Crystal & Symmetry & System & Theory & Remark & Result \\
\hline
Zn(0001)/rhombohedral trifluoride-structured AlF3(10−10) & - & - & ML-r2SCAN+rVV10 & this method failed a lab check & work of interfacial separation per unit area 0.19 J/m2 \\
Cd2IrTe6 & C2/m & - & ML-r2SCAN+rVV10 & - & formation enthalpy -0.23 eV per atom \\
Y3Ag on SiO2 & - & - & ML-r²SCAN & a learned potential made the glass; this method failed a lab check & EWF 3.26 eV \\
La2NiGa4Ge2 & C2/m & - & ML-r²SCAN & - & intraband plasma frequency 3.39 eV \\
SrMgAg2Ge & Imm2 & - & ML-r²SCAN & - & shear modulus 23.6 GPa \\
Ca2Ge3O8 & C2/m & - & ML-r²SCAN & - & average lattice thermal conductivity κ_L at 300 K without isotope scattering (Boltzmann transport equation, r2SCAN) 8.2 W m-1 K-1 \\
MgCdTe2 & Pmc21 & Mg interstitial migration, ion charge: 2, path: the easiest & ML-HSE06 on a learned potential's paths & - & E_mig 0.56 eV \\
LiCrMo2O8 & P-1 & at 300 kelvin & ML-r2SCAN+U & - & k_L (no isotope scattering) 1.84 W m-1 K-1 \\